Note: every value here is a machine-learned estimate of the named method's result; none was calculated or measured. Some random noise has been added.

Method: surrogate HSE06; property: interstitial binding energy (relative to the existing neutral cluster and a distant neutral interstitial, positive if bound); structure: interstitial Pd bound to a vacancy with three N on neighbouring lattice sites in diamond cubic Si (Fd$\bar{3}$m); value: about 1.7 eV.
For In (101) on MgB2 (10-11) (aluminium diboride structure) with 8.9 atoms/nm² of Cl between them (remark: this method has passed no lab check, and failed one on pairs that react), the film-substrate work of separation (including relaxation, with the impurity remaining on the surface where it is more stable) at the surrogate r2SCAN+rVV10 level of theory is about 0.6 J/m2.
The surrogate r2SCAN prediction for the impurity-modified work of separation of NaCl (110) (rock salt structure) coated with RuAl (110), with O at 13.7 atoms per nm² at the boundary (remark: not checked against measurements) is 0.6 J/m2.
According to surrogate HSE06, the binding energy for neutral defects (energy released on pairing) for the C–Cu complex (C$_{\mathrm{i}}$–Cu$_{\mathrm{Ge}}$) in zinc blende SiGe (F$\bar{4}$3m, alloy in an ordered configuration) equals 2.0 eV.
Our surrogate r2SCAN estimate of the bulk-to-interface transfer energy (dopant energy at the best interface site minus that in the semiconductor) for interstitial Sc at the interface that Si (110) forms with PdGa5 (remark: an idealized interface) is about -2.13 eV.
With the surrogate r2SCAN functional, the bulk-to-interface segregation energy for the Te_Si substitutional defect at the interface between Mo3Ge (A15) and Si (111) (remark: an idealized interface) works out to about -1.6 eV.
For the binding energy E$_b$ for neutral defects (isolated defects minus complex) of the complex formed by a vanadium interstitial and an Al interstitial in zinc-blende boron monoarsenide, surrogate HSE06 yields about 1.04 eV.
Estimated pairing energy (neutral pair from neutral constituents, isolated defects minus complex) for Li on Si's site next to Zn on Zr's site in ZrSiO4 (I41/amd) (surrogate HSE06): -0.1 eV.
We consider NiAl (110)/B-terminated ZrB2 (0001) (aluminium diboride structure) with H at a dose of 1.4e15 cm^-2 between film and substrate (remark: this method has passed no lab check, and failed one on pairs that react), for which the surrogate r2SCAN+rVV10 separation energy per unit area (after relaxation, impurity kept on the side that minimizes the energy) is about 1.2 J/m2.
The surrogate r2SCAN+rVV10 number for the relaxed work of separation of the Sn (100)/Hf-terminated SrHfO3 (101) (orthorhombic perovskite structure) interface after the addition of H at 1/2 monolayer coverage (remark: this method failed a lab check: a work of adhesion's change between two substrates) is about 0.40 J/m2.
The surrogate HSE06 overall cluster binding energy (all species neutral, positive when more stable than the fully separated parts) for a complex of one vacancy and one Bi and one Mg on adjoining lattice sites in Si is 4.43 eV.
For interstitial B next to interstitial Ta in h-BN (P63/mmc), the E_b (neutral pair from neutral constituents, positive = bound) at the surrogate HSE06 level of theory is about 3.6 eV.
Applied to Al_Ge-Re_Ge in germanium, surrogate HSE06 gives the complex binding energy (neutral pair from neutral constituents, positive if bound) as 0.1 eV.
